| Formula | Symmetry | Case | Theory | Mode-heat-capacity-weighted average anharmonic linewidth as a percentage of frequency |
|---|---|---|---|---|
| magnesium selenate | P21/c | at a temperature of 300 K | ML-r2SCAN+U | 1.96 |
| Ge3Sn2O(PO4)6 | C2/m | at a temperature of 300 K | ML-r²SCAN | 2.76 |
| NiRuSbO6 | P42nm | at a temperature of 300 K | ML-r²SCAN | 0.85 |
| ScNb3S6 | P63/mcm | at 300 K | ML-r²SCAN | 0.47 |
| AgNb(PO4)2 | P21/m | at a temperature of 300 K | ML-r²SCAN | 4.20 |
| Y2ZrO5 | Pnma | at a temperature of 300 K | ML-r²SCAN | 2.32 |
| Ca4Zr3Al2SiO15 | P212121 | at a temperature of 300 K | ML-r²SCAN | 2.80 |
| Al3PS3 | Cm | at a temperature of 300 K | ML-r2SCAN+rVV10 | 0.62 |
| ordered Ba0.5Sr0.5As | P-62m | at a temperature of 300 K | ML-r2SCAN+rVV10 | 1.70 |
| ordered BeS0.6Se0.4 | I-4m2 | at a temperature of 300 K | ML-r²SCAN | 0.33 |
| CaAgSb | Pnma | at a temperature of 300 K | ML-r²SCAN | 5.52 |
| Li2VO2N | Cmc21 | at a temperature of 300 K | ML-r²SCAN | 1.58 |
| Li3Y(LuO3)2 | R-3 | at a temperature of 300 K | ML-r²SCAN | 5.91 |
| BaAu2SiSe3S | P1 | at a temperature of 300 K | ML-r2SCAN+rVV10 | 3.20 |
| K2Zn3(SeO3)4 | C2/c | at 300 K | ML-r²SCAN | 6.96 |
| scandium borate | R-3c | at a temperature of 300 K | ML-r²SCAN | 1.00 |
| Y2BiInO7 | Imma | at a temperature of 300 K | ML-r²SCAN | 4.82 |
| CaCoF5 | C2/c | at 300 K | ML-r2SCAN+U | 6.39 |
| Li2BaSiO4 | P21/c | at 300 K | ML-r²SCAN | 3.29 |
| TiNb3O6 | R3 | at 300 K | ML-r²SCAN | 1.18 |
| AuBS3 | C2/m | at 300 K | ML-r²SCAN | 1.39 |
| HoAgS2 | P-421m | at a temperature of 300 K | ML-r2SCAN+rVV10 | 4.32 |
| Y3RhO6 | R-3 | at a temperature of 300 K | ML-r²SCAN | 1.18 |
| TiPoB6Sb2O16 | C2 | at 300 K | ML-r²SCAN | 3.39 |
| PdGaInO6 | P4/n | at a temperature of 300 K | ML-r²SCAN | 1.86 |
| TlBaAsS4 | P21/m | at 300 K | ML-r2SCAN+rVV10 | 6.16 |
| Rb2BaU3TiZnS11 | R3m | at a temperature of 300 K | ML-r²SCAN | 3.47 |
| calcium sulfate | Pnma | at a temperature of 300 K | ML-r²SCAN | 4.00 |
| ScVW2O8 | P2/c | at a temperature of 300 K | ML-r2SCAN+U | 1.56 |
| Li5Fe2Ni3P9O30 | P21 | at a temperature of 300 K | ML-r2SCAN+U | 2.58 |
| NaBa4SiS4 | I-4 | at a temperature of 300 K | ML-r²SCAN | 2.98 |
| Sr7Zr5Ge12N4O35 | P-3 | at a temperature of 300 K | ML-r²SCAN | 3.86 |